MgSe$_2$(100)/Si(100) interface, coincidence cell 2; ML-r2SCAN+rVV10 (remark: this method failed a lab check); ideal work of separation (W$_{sep}$): 1.3 J m-2
SiO$_2$(110) [I$\bar{4}$2d]/CaAgAs(10$\bar{1}$0) interface; ML-r2SCAN+rVV10 (remark: this method failed a lab check); ideal work of separation (W$_{sep}$): 2.1 J m-2
CuBS$_2$(110)/MgO(100) interface; ML-r2SCAN+rVV10 (remark: this method failed a lab check); ideal work of separation (W$_{sep}$): 0.3 J m-2
Nb$_3$Sn(110)/InPO$_4$(010) interface; ML-r2SCAN+rVV10 (remark: this method failed a lab check); ideal work of separation (W$_{sep}$): 2.9 J m-2
Pt(100)/NbRh$_3$(100) interface; ML-r2SCAN+rVV10 (remark: this method failed a lab check); ideal work of separation (W$_{sep}$): 5.8 J m-2
P63/mmc Mg(0001) on Fdd2 Sr3P4(110); ML-r2SCAN+rVV10 (remark: this method failed a lab check); ideal work of separation (W$_{sep}$): 0.8 J m-2
PdCu$_3$(110)/Hf$_2$N$_2$S(01$\bar{1}$1) interface; ML-r2SCAN+rVV10 (remark: this method failed a lab check); ideal work of separation (W$_{sep}$): 1.9 J m-2
TaC(100)/GaAs(111)A interface, coincidence cell 2; ML-r2SCAN+rVV10 (remark: this method failed a lab check); ideal work of separation (W$_{sep}$): 1.2 J m-2
NbTe$_2$(20$\bar{1}$)/HgCdO$_2$(11$\bar{1}$) interface; ML-r2SCAN+rVV10 (remark: this method failed a lab check); ideal work of separation (W$_{sep}$): 0.4 J m-2
Ta$_3$AlC$_2$(0001)/Cu(111) interface; ML-r2SCAN+rVV10 (remark: this method failed a lab check); ideal work of separation (W$_{sep}$): 4.4 J m-2
P-3m1 Er2O2Se(0001) on P63/mmc InGaO3(10-10), fit 2; ML-r2SCAN+rVV10 (remark: this method failed a lab check); ideal work of separation (W$_{sep}$): 1.2 J m-2
Pnma CoB(110) on C2/c VS4(010); ML-r2SCAN+rVV10 (remark: this method failed a lab check); ideal work of separation (W$_{sep}$): 1.8 J m-2
ScPt$_3$(100)/TiAl(101) interface; ML-r2SCAN+rVV10 (remark: this method failed a lab check); ideal work of separation (W$_{sep}$): 5.4 J m-2
NdSe$_2$(100)/SiO$_2$(001) [I$\bar{4}$2d] interface; ML-r2SCAN+rVV10 (remark: this method failed a lab check); ideal work of separation (W$_{sep}$): 1.6 J m-2
Pm-3m TbHg(110) on Ibam Ba2ZnSb2(110), fit 2; ML-r2SCAN+rVV10 (remark: this method failed a lab check); ideal work of separation (W$_{sep}$): 0.9 J m-2
P4/mbm V3B2(100) on P63/mmc Tm(0001); ML-r2SCAN+rVV10 (remark: this method failed a lab check); ideal work of separation (W$_{sep}$): 3.9 J m-2
MnAl(201)/Nb$_3$Te(110) interface; ML-r2SCAN+rVV10 (remark: this method failed a lab check); ideal work of separation (W$_{sep}$): 3.9 J m-2
Al(100)/Bi$_4$Si$_3$O$_{12}$(110) interface; ML-r2SCAN+rVV10 (remark: this method failed a lab check); ideal work of separation (W$_{sep}$): 1.4 J m-2
Zr(10$\bar{1}$1)/ScNiBi(110) interface; ML-r2SCAN+rVV10 (remark: this method failed a lab check); ideal work of separation (W$_{sep}$): 2.8 J m-2
HfN(100)/TiO$_2$(101) [P4$_2$/mnm] interface; ML-r2SCAN+rVV10 (remark: this method failed a lab check); ideal work of separation (W$_{sep}$): 2.3 J m-2
P6/mmm SrPd5(0001) on Pna21 CdP2(100); ML-r2SCAN+rVV10 (remark: this method failed a lab check); ideal work of separation (W$_{sep}$): 2.3 J m-2
Fm-3m RbF(100) on P-43m Cu3NbS4(110); ML-r2SCAN+rVV10 (remark: this method failed a lab check); ideal work of separation (W$_{sep}$): 0.5 J m-2
ZrN(100)/GaP(100) interface; ML-r2SCAN+rVV10 (remark: this method failed a lab check); ideal work of separation (W$_{sep}$): 1.6 J m-2
I4/mmm NbGa3(001) on Fm-3m BaF2(111); ML-r2SCAN+rVV10 (remark: this method failed a lab check); ideal work of separation (W$_{sep}$): 0.6 J m-2
YSi(111)/WSe$_2$(0001) interface; ML-r2SCAN+rVV10 (remark: this method failed a lab check); ideal work of separation (W$_{sep}$): 0.6 J m-2
Cu$_2$CdGeTe$_4$(110)/CuInS$_2$(101) interface; ML-r2SCAN+rVV10 (remark: this method failed a lab check); ideal work of separation (W$_{sep}$): 0.7 J m-2
AgInTe$_2$(110)/AlP(110) interface; ML-r2SCAN+rVV10 (remark: this method failed a lab check); ideal work of separation (W$_{sep}$): 0.7 J m-2
Ru$_2$Si(001)/Ba$_2$Nb$_5$O$_9$(001) interface; ML-r2SCAN+rVV10 (remark: this method failed a lab check); ideal work of separation (W$_{sep}$): 1.7 J m-2
I4/mmm ZrAl3(001) on Immm Rb2PtS2(001); ML-r2SCAN+rVV10 (remark: this method failed a lab check); ideal work of separation (W$_{sep}$): 0.4 J m-2
Ir$_3$Ge$_7$(100)/PdCu$_3$(100) interface; ML-r2SCAN+rVV10 (remark: this method failed a lab check); ideal work of separation (W$_{sep}$): 2.9 J m-2
TaSi$_2$(10$\bar{1}$0)/cubic CuI(110) interface; ML-r2SCAN+rVV10 (remark: this method failed a lab check); ideal work of separation (W$_{sep}$): 1.3 J m-2
BaSrTi$_2$O$_6$(100) [perovskite (110)]/rhombohedral Al$_2$O$_3$(0001) interface; ML-r2SCAN+rVV10 (remark: this method failed a lab check); ideal work of separation (W$_{sep}$): 1.7 J m-2